These calculated values have been blurred a little, so none is exact

{"formula": "diamond cubic Si", "sg": "Fd-3m", "case": "Sn on Si's site next to Zn on Si's site", "xc": "approximate DFT-HSE06", "(-/0) CTL below the CBM [eV]": 0.47}
{"formula": "m-HfO2", "case": "magnesium-sulfur pair (MgHf–SO)", "xc": "approximate DFT-HSE06", "(2-/0) CTL below the CBM [eV]": 2.94}
{"formula": "wurtzite GaN", "case": "indium-gallium pair (In(Ga)–Ga(i))", "xc": "approximate DFT-HSE06", "remark": "the host may rearrange around In_Ga–Ga_i(-1)", "(-/+) CTL below the CBM [eV]": 0.39}
{"formula": "h-BN", "sg": "#194", "case": "beryllium-magnesium pair (BeB–MgB)", "xc": "approximate DFT-HSE06", "remark": "Be_B–Mg_B(+2) can rearrange into a lower defect; the host may rearrange around Be_B–Mg_B(+1)", "(+/2+) CTL below the CBM [eV]": 5.02}
{"formula": "β-Si3N4", "sg": "P63/m", "case": "C on N's site next to Mg on Si's site", "xc": "approximate DFT-HSE06", "remark": "C_N–Mg_Si(+3) can rearrange into a lower defect; C_N–Mg_Si can rearrange into a lower defect", "(2+/3+) CTL below the CBM [eV]": 5.96}